Surrogate-model predictions

- diamond-cubic C (space group Fd3̄m, No. 227), interstitial Ga (Gaᵢ) diffusion, neutral charge state: estimated HSE migration barrier 3.18 eV
- monoclinic HfO2 (space group P21/c), Be on Hf's site next to Lu on Hf's site: ML-predicted HSE E_bind (Be_Hf× + Lu_Hf′ ⇌ (Be_Hf–Lu_Hf)′, energy released on pairing) 0.8 eV
- rutile GeO₂ (space group P4₂/mnm, No. 136), interstitial Cd (Cdᵢ) diffusion, 2+ charge state: ML-r²SCAN migration barrier 0.25 eV
- α-quartz SiO₂, complex of a Ca-for-Si substitution and a C-for-Si substitution: surrogate HSE E_bind (C_Si× + Ca_Si′ ⇌ (C_Si–Ca_Si)′, energy released on pairing) 1.54 eV
- 4H-SiC (space group P6₃mc, No. 186), complex of an interstitial F atom and a B-for-C substitution: surrogate HSE E_bind (B_C× + Fᵢ• ⇌ (B_C–Fᵢ)•, energy released on pairing) 2.17 eV
- AlAs, interstitial W (Wᵢ) diffusion, 2+ charge state: ML-estimated r²SCAN migration barrier 1.42 eV
- ZrO2 (space group P42/nmc), Ti migration by the interstitial mechanism, tetragonal, charge +4: ML-estimated HSE migration barrier 2.59 eV
- InP, complex of a W-for-In substitution and a La-for-In substitution: estimated HSE (remark: shallow levels aren't counted) trap level Et − Ev (2+/+) 0.65 eV
- tetragonal SrTiO₃, complex of a Se-for-O substitution and a Be-for-Sr substitution: ML-HSE (remark: shallow levels aren't counted) trap level Et − Ev (4+/2+) 1.06 eV
- zinc-blende SiGe, complex of an interstitial Fe atom and a Sb-for-Ge substitution, long-range-ordered alloy: estimated HSE E_bind (Fermi level at the valence band maximum, energy released on pairing) -0.28 eV
- BAs (space group F-43m), Au migration by the interstitial mechanism, zinc-blende, charge -1: estimated r²SCAN migration barrier 1.32 eV
- bixbyite In₂O₃ (space group Ia3̄, No. 206), complex of the O self-interstitial and a Ta-for-In substitution: ML-estimated HSE E_bind (Fermi level in the middle of the gap, energy released on pairing) 0.62 eV